These calculated values have been blurred a little, so none is exact.

The approximate r²SCAN functional places the unrelaxed work of separation for largely disordered Sr<sub>3</sub>Mo/Al<sub>2</sub>O<sub>3</sub>, interfacial oxygen 4.5 nm⁻² (remark: a learned potential made the glass) at 2.98 J/m^2.
Based on approximate HSE06 + SOC, the ΔE<sub>c</sub> (In<sub>0.625</sub>Al<sub>0.3125</sub>Ga<sub>0.0625</sub>As<sub>0.8125</sub>Sb<sub>0.1875</sub> relative to GaSb) for the junction between GaSb and In<sub>0.625</sub>Al<sub>0.3125</sub>Ga<sub>0.0625</sub>As<sub>0.8125</sub>Sb<sub>0.1875</sub> on GaSb(001) is estimated at about -0.63 eV.
With the approximate HSE06 functional, the band offset shift (Si<sub>0.5</sub>Ge<sub>0.5</sub> − Ge) for Sn_Ge or Sn_Si at the Si<sub>0.5</sub>Ge<sub>0.5</sub>/Ge(001) heterointerface (impurity sheet density 1.55×10¹⁴ cm⁻²) (remark: the alloy is an ordered stand-in) works out to about 0.0 eV.
Our approximate HSE06 estimate of the pair binding energy (positive if bound) for neutral defects for the Li<sub>Ga</sub>–Ge<sub>Ga</sub> pair in wurtzite GaN (P6<sub>3</sub>mc) is about 4.12 eV.
For the v<sub>As</sub>–B<sub>Ga</sub> pair in zinc-blende GaAs (F-43m) (remark: B_Ga–v_As can rearrange into a lower defect; v_As can rearrange into a lower defect), the pair binding energy (positive if bound) for Fermi level in the middle of the gap expected from approximate HSE06 is 0.1 eV.
For the ΔE<sub>c</sub> (phosphorene relative to PbFI) for monolayer phosphorene stacked on monolayer PbFI, the approximate r²SCAN+rVV10 with HSE06 band edges value is about 0.07 eV.
This section concerns GaAs on Ge(001) with P incorporated on Ge sites at the interface (impurity sheet density 1.55×10¹⁴ cm⁻²), whose ΔE (substituting for Ge in Ge atomic layer 2, relative to the main interface site) in approximate HSE06 is about 0.03 eV.
For the Li interstitial at the interface between Ge and the Si(111) substrate (impurity sheet density 1.95×10¹⁴ cm⁻²), we find the approximate HSE06 ΔE<sub>seg</sub> (bulk Ge → interface) to be about -0.13 eV.
As for the Ta<sub>Hf</sub>–Si<sub>Hf</sub> pair in ferroelectric orthorhombic HfO<sub>2</sub> (remark: some electrons of Si_Hf–Ta_Hf(-4) may be the host's own; some electrons of Si_Hf–Ta_Hf(-6) may be the host's own; Si_Hf–Ta_Hf(-6) may not be converged; the host may rearrange around Si_Hf–Ta_Hf(-6); the host may rearrange around Si_Hf–Ta_Hf(-4)), the (4-/6-) transition level below the conduction band with approximate HSE06 comes out at about 0.08 eV.
